{"formula": "Al9 La1 Mn6 Pa2 Zn1", "sg": "Cmm2, No. 35", "xc": "ML-r2SCAN", "plasma frequency [eV]": 1.62}
{"formula": "Hf8 Pd1 Pt3 S20", "sg": "R3m, No. 160", "case": "(112̄0) surface plane", "xc": "ML-r2SCAN+rVV10", "work function [eV]": 5.44}
{"formula": "Ba5 In5 Si1", "sg": "P6̄m2, No. 187", "xc": "ML-r2SCAN", "modulus of rigidity (G) [GPa]": 16.3}
{"formula": "NdSb2", "sg": "Cmme", "case": "(221) surface", "xc": "ML-r2SCAN+rVV10", "work function [eV]": 4.13}
{"formula": "Fe2W3O8", "sg": "C2/m", "case": "(110) surface, from the bulk band edges", "xc": "ML-r2SCAN", "ionization energy [eV]": 4.84}
{"formula": "Au1 Rb1 Se3", "sg": "C2/c, No. 15", "xc": "ML-r2SCAN+rVV10", "heat of formation [eV/atom]": -0.50}
{"formula": "melt-quenched amorphous germanium yttrium oxide (Ge₀.₈₄Y₀.₁₆O₁.₉₂)", "xc": "an ML model of a learned potential", "density (d) [g/cc]": 3.65}
{"formula": "ZrSi₂ contact to GaN(0001)", "xc": "ML-r2SCAN with HSE06 band edges", "remark": "this method failed a lab check", "Schottky barrier Φn [eV]": 0.53}
{"formula": "Ca1 F8 Na2 Pu1", "sg": "I4̄m2, No. 119", "xc": "ML-HSE06", "predicted E_gap [eV]": 3.99}
{"formula": "germanium(IV) fluoride (GeF₄)", "sg": "I4/mmm, No. 139", "case": "temperature: 300", "xc": "ML-r2SCAN+rVV10", "r2SCAN-BTE orientationally averaged lattice thermal conductivity at room temperature in the isotopically pure limit [W/mK]": 5.6}
{"formula": "Bi(0001)/Ta₃N₅(011) (pseudobrookite structure)", "xc": "ML-r2SCAN+rVV10 with HSE06 band edges", "Schottky barrier Φn [eV]": 0.05}
{"formula": "La4 Sc1 Sn5", "sg": "I4/mmm, No. 139", "xc": "ML-r2SCAN", "predicted E_gap [eV]": 0.00}